According to ML-r²SCAN, La2O3 (P-3m1) has a lattice vibrational free energy at 298 K of 7 meV atom⁻¹.
At the ML-r²SCAN level, the rubidium beryllium sulfide Rb2Be3S4 (No. 72) shows a lattice vibrational free energy at 298 K of 12 meV atom⁻¹.
According to ML-r²SCAN, the radium strontium rhenium hydride RaSrRe2H18 (No. 194) has a lattice vibrational free energy at 298 K of 163 meV atom⁻¹.
According to ML-r²SCAN+rVV10, Hg2CdSeTe2 (No. 36) has a lattice vibrational free energy at 298 K of -81 meV atom⁻¹.